Read every value below as a machine-learned estimate of what the stated method would give, not as a calculation or measurement. Some random noise has been added.

With ML-predicted hybrid DFT (HSE06), the pair binding energy for the nearest-neighbour configuration of an adsorbed chlorine atom and substitutional bismuth on the Se site in 1L-WSe2 (remark: all defects neutral) is 0.9 eV.
The predicted binding energy (positive if they attract) (between neutral defects) for a complex of titanium in an interstitial position and gold in an interstitial position (Ti_i–Au_i) in rutile germanium(IV) oxide (P42/mnm), using ML-predicted hybrid DFT (HSE06), is 1.65 eV.
ML-predicted DFT (r2SCAN) | beryllium on the Si sublattice at the interface that Si(001) forms with Ta0.7La0.3O2.2 (remark: an idealized interface; a learned potential made the glass) | segregation energy per atom (most stable interface position minus a position inside the semiconductor) | -1.2 eV
What does ML-predicted hybrid DFT (HSE06) give for the Eb for neutral defects (> 0 is attractive) of the V_{O}–F_{i} complex in rhombohedral LaAlO3? 7.8 eV.
Next is interstitial B next to interstitial Ti in zinc-blende ZnS (F-43m), where ML-predicted hybrid DFT (HSE06) puts the binding energy (positive if they attract) (between neutral defects) at 3.26 eV.
The ML-predicted DFT (r2SCAN) data give the relaxed separation work (lower of the values for leaving the impurity on the film or on the substrate) for Pd(001) deposited over an amount of nitrogen equivalent to 0.15 ML on NbN(001) (rock salt type) (remark: not checked against measurements) as 2.2 J m⁻².
In the ML-predicted r2SCAN+rVV10 description of Sr(111) on TiAl-terminated Ti3AlC(001) (antiperovskite type) with sulfur at an areal density of 4.3 nm^-2 trapped beneath the film (remark: this method has passed no lab check, and failed one on pairs that react), the work of separation (relaxed, with the impurity staying on whichever surface gives the lower energy) is 0.9 J m⁻².
The energy of segregation (dopant at the optimal interface site minus dopant in the semiconductor) for substitutional aluminum at the Si(110) face beneath a layer of Pt7Cu (remark: an idealized interface), according to ML-predicted DFT (r2SCAN), is about -1.4 eV.
What does ML-predicted DFT (r2SCAN) give for the minimum segregation energy (interface minus semiconductor interior, at the most favourable site) of a substitutional tellurium atom at the junction of Pb (fcc) and Ge(001) (remark: an idealized interface)? about -2.3 eV.
